These calculated values have been blurred a little, so none is exact

| Crystal | Space group | Case | Method | Remark | Result |
|---|---|---|---|---|---|
| alpha-GaN | - | substitutional Al on the Ga site as a nearest neighbour of Zn substituting for Ga | approximate HSE06 | - | binding energy for Al_Ga(0) + Zn_Ga(-1) → Al_Ga–Zn_Ga(-1) 0.1 eV |
| HfZrO4 | Pc | Al at a site normally held by Zr in the first coordination shell of Sr substituting for Hf, an ordered alloy | approximate HSE06 | the host may rearrange around Al_Zr–Sr_Hf(0) | neutral-state association energy 0.95 eV |
| polar orthorhombic HfO2 | - | C on O's site next to interstitial H | approximate HSE06 | - | energy lowering upon pairing, C_O(-2) + H_i(+1) → C_O–H_i(-1) 1.93 eV |
| 4H-SiC | - | nearest-neighbour pair of an interstitial C atom and an interstitial F atom | approximate HSE06 | - | association energy for C_i(-2) + F_i(-1) → C_i–F_i(-3) 0.07 eV |
| wurtzite AlN | - | one B atom in place of a host Al atom directly beside the B-on-Al substitution | approximate HSE06 | - | pair binding energy for a Fermi level at the valence band's top 0.61 eV |
| β-Ga2O3 | - | Fe on Ga's site next to Li on Ga's site | approximate HSE06 | - | binding energy for Fe_Ga(0) + Li_Ga(-1) → Fe_Ga–Li_Ga(-1) 0.12 eV |
| germanium | - | single Ge vacancy with the H interstitial as its nearest neighbour | approximate HSE06 | - | energy released by the reaction v_Ge(-2) + H_i(-1) → v_Ge–H_i(-3) 1.8 eV |
| zinc-blende GaAs | - | Mg at a Ga site next to a vacancy on the As site | approximate HSE06 | v_As can rearrange into a lower defect | neutral complex dissociation energy 1.81 eV |
| monoclinic ZrO2 | - | Sc at a Zr site paired with a Sc_Zr substitution | approximate HSE06 | - | energy lowering upon pairing, Sc_Zr(0) + Sc_Zr(0) → Sc_Zr–Sc_Zr(0) 1.37 eV |
| InGaZnO4 | P2/m | Sn_In-F_i complex, an ordered alloy | approximate HSE06 | Sn_In–F_i(0) is lower with its parts further apart; Sn_In–F_i can rearrange into a lower defect; F_i can rearrange into a lower defect | E_B (neutral) 1.98 eV |